Machine-learning estimates, not calculations

The nearest-neighbour configuration of an interstitial N atom and one Cu atom in an interstitial position in silicon was studied in estimated HSE06 (remark: shallow levels aren't counted), where its transition level below conduction band (+1/0) equals 1 eV.

The Fe_Ga-Y_Ga pair in β-Ga2O3 was studied in surrogate HSE06, where its binding energy of the -1 complex equals 0.12 eV.

Lu_Si–V_Si pair [+1] in SiC in P63mc (4H) was studied in ML-r2SCAN, where its migration enthalpy equals 5.09 eV.

Within surrogate HSE06, a Cu_Hf substitution next to interstitial O in m-HfO2 (remark: shallow levels aren't counted) is found to have a (-1/-2) level measured from the valence band maximum of 2.21 eV.

P on N's site next to Sn on Ga's site in wurtzite GaN was studied in ML-HSE06, where its binding energy with the Fermi level at mid-gap equals -0.06 eV.

The As_O-Ga_Zr pair in monoclinic ZrO2 in P21/c was studied in estimated HSE06, where its reaction energy gain for As_O(+7) + Ga_Zr(0) → As_O–Ga_Zr(+7) equals 2.19 eV.

Within ML-estimated HSE06, Ca at a site normally held by Al as a nearest neighbour of In substituting for Al in corundum (Al2O3) (remark: shallow levels aren't counted) is found to have a position of the 0/-1 level above the VBM of 1.09 eV.